Surrogate-model predictions

At the ML-predicted HSE06 level, the Ba_Zn-Cr_i complex in wurtzite ZnO shows a pair binding energy at total charge +2 of 0.13 eV.
According to estimated HSE06, the nearest-neighbour configuration of a vacancy left by a missing Hf atom and the As_Hf substitutional defect in monoclinic HfO2 (P21/c) has a binding energy for As_Hf(+1) + v_Hf(-1) → As_Hf–v_Hf(0) of 0.93 eV.
At the surrogate r2SCAN level, the +1 state of diffusing Sn interstitials in germanium shows a hopping barrier for long-range diffusion of 1.18 eV.
According to surrogate HSE06, the +2 state of Pd in interstitial configuration in BN (P63/mmc) (hexagonal) has a migration barrier of 0.46 eV.
At the ML-predicted DFT-HSE06 level, a substitutional gallium impurity at the silicon site adjacent to vanadium in an interstitial position in 4H-SiC (remark: shallow levels aren't counted) shows an acceptor ionization energy (0/-) of 2.9 eV.
According to surrogate HSE06, mobile interstitial Br, q = -1 in rutile GeO2 has a kinetic barrier to long-range diffusion of 0.39 eV.
According to surrogate HSE06, the nearest-neighbour configuration of the Mg_Si substitutional defect and the Be-on-Si substitution in α-quartz SiO2 (remark: shallow levels aren't counted) has a +1/0 ionization level above the VBM of 0.82 eV.
According to ML-predicted HSE06, the Si_C-Sn_C complex in diamond has an energy released by the reaction Si_C(0) + Sn_C(0) + 2 h⁺ → Si_C–Sn_C(+2) of -1.79 eV.
At the ML-predicted HSE06 level, Cl at an interstitial site as a nearest neighbour of an extra Li atom between lattice sites in cubic Y2O3 (Ia-3) shows a binding energy (positive if they attract) (Cl_i(+1) + Li_i(+1) → Cl_i–Li_i(+2)) of -0.02 eV.
According to estimated HSE06, a Co interstitial next to a K_i interstitial in SiGe, ordered as zinc blende (the real alloy is random) has a binding energy in the neutral charge state of 0.21 eV.
At the ML-predicted r2SCAN level, the +2 state of interstitial Ti in litharge-type SnO shows a rate-limiting migration barrier of 1.04 eV.
At the surrogate HSE06 level, the F_i defect paired with the Mo_La substitutional defect at nearest-neighbour distance in hexagonal La2O3 shows a defect-pair binding energy for Mo_La(-1) + F_i(-1) → Mo_La–F_i(-2) of 0.25 eV.
According to ML-predicted HSE06, one Be atom in an interstitial position as a nearest neighbour of the Be_Zr substitutional defect in monoclinic ZrO2 has a binding energy (positive if they attract) (Be_Zr(-2) + Be_i(0) → Be_Zr–Be_i(-2)) of 1.12 eV.
According to ML-predicted HSE06, Ga substituting for Mo adjacent to a single Ba atom replacing Mo in molybdenite (MoS2) (P63/mmc) has a complex binding energy, Ba_Mo(0) + Ga_Mo(0) → Ba_Mo–Ga_Mo(0) of 1.47 eV.
According to ML-predicted HSE06, the H_i defect paired with interstitial Cu at nearest-neighbour distance in diamond cubic Si has a pair binding energy at total charge +2 of -0.21 eV.
At the estimated HSE06 level, titanium on the silicon site next to zirconium substituting for silicon in β-Si3N4 shows a binding energy (positive if they attract) (Ti_Si(0) + Zr_Si(0) → Ti_Si–Zr_Si(0)) of 0.09 eV.
At the surrogate HSE06 level, the O_i defect next to S substituting for P in zinc-blende InP shows a binding energy (positive if they attract) (S_P(+1) + O_i(0) → S_P–O_i(+1)) of 0.14 eV.
According to surrogate HSE06, Cl on N's site next to Mg on Al's site in wurtzite AlN (P63mc) (remark: shallow levels aren't counted) has a +1/0 charge-state transition energy above the VBM of 5.26 eV.
At the ML-HSE06 level, one Ta atom in place of a host Hf atom adjacent to the Si-on-Hf substitution in hafnon, HfSiO4 shows a complex binding energy for total charge -2 of 0.52 eV.
At the ML-estimated HSE06 level, La in place of one In atom next to Sr substituting for Zn in InGaZnO4 (P2/m) (an ordered alloy) shows a fixed-charge binding energy (q = 0) of 0.03 eV.
At the ML-HSE06 level, an extra Fe atom between lattice sites and Li at an interstitial site side by side in β-Ga2O3 (C2/m) shows a Fermi-level-dependent binding energy at the conduction band's bottom of 0.19 eV.
According to ML-predicted HSE06, the Mo-on-Si substitution next to one Co atom in an interstitial position in sinoite (Si2N2O) has a pair binding energy (Mo_Si(-1) + Co_i(0) → Mo_Si–Co_i(-1)) of 1.75 eV.
At the ML-estimated r2SCAN level, vacancy-assisted Sr on Co sites (with V_Co) in Co (P63/mmc) (hcp) shows a migration energy of 1.47 eV.
At the ML-r²SCAN level, vanadium migration by the interstitial mechanism in TiO2 (I41/amd) (anatase, charge +2) shows a migration barrier of 1.06 eV.